Surrogate-model predictions

Within estimated HSE06, one F atom in place of a host O atom in the first coordination shell of K at a site normally held by Si in α-quartz SiO2 in P3221 (remark: shallow levels aren't counted) is found to have a +2/+1 level, VBM-referenced of 0.37 eV.

Within estimated HSE06, one Te atom in place of a host O atom adjacent to interstitial C in monoclinic ZrO2 (remark: shallow levels aren't counted) is found to have a transition level for +1/0 relative to the VBM of 2.98 eV.

Within surrogate HSE06, the nearest-neighbour pair of a single Cu interstitial and a vacancy left by a missing Al atom in theta-Al2O3 (remark: shallow levels aren't counted) is found to have a +1/0 charge-state transition energy above the VBM of 0.8 eV.

Sc occupying one Hf site and P occupying one O site side by side in polar orthorhombic HfO2 was studied in surrogate HSE06 (remark: shallow levels aren't counted), where its location of ε(0/-2) above the valence band edge equals 2.92 eV.

Within ML-predicted HSE06, the Na_i defect directly beside W substituting for Ge in rutile GeO2 in P42/mnm (remark: shallow levels aren't counted) is found to have a E(+1/0) − E_VBM of 3.7 eV.

Within ML-predicted HSE06, Mo on Ga's site next to interstitial F in wurtzite GaN in P63mc (remark: shallow levels aren't counted) is found to have a transition level above valence band (0/-1) of 2.94 eV.

A nearest-neighbor pair of a Hf interstitial and a Mg_Hf substitution in Hf0.5Zr0.5O2 in hafnia's polar orthorhombic form, with Hf and Zr in alternate (001) planes was studied in surrogate HSE06 (remark: shallow levels aren't counted), where its -1/-2 thermodynamic level (from VBM) equals 4.96 eV.

Within ML-HSE06, As on O's site next to K on Y's site in bixbyite Y2O3 (remark: shallow levels aren't counted) is found to have a +4/+3 level relative to the VBM of 0.43 eV.

Within estimated HSE06, interstitial H next to interstitial vanadium (V, which isn't a vacancy) in 4H-SiC in P63mc (remark: shallow levels aren't counted) is found to have a (+/0) CTL above the VBM of 2.09 eV.

Within ML-estimated HSE06, substitutional Cl on the Si site and a single Se atom replacing Si side by side in silicon (remark: shallow levels aren't counted) is found to have a position of the +1/0 level above the VBM of 0.98 eV.

A complex of Li at an interstitial site and the Li_i defect at nearest-neighbour separation in cubic GaAs was studied in estimated HSE06 (remark: shallow levels aren't counted), where its +2/0 ionization level above the VBM equals 1.26 eV.

Within ML-predicted HSE06, the V_In-Co_i complex in bixbyite In2O3 (remark: shallow levels aren't counted) is found to have a 0/-1 ionization level above the VBM of 1.74 eV.

Within ML-HSE06, Li on Ga's site next to interstitial Cr in β-Ga2O3 (remark: shallow levels aren't counted) is found to have a ε(+1/0) − E_V of 2.16 eV.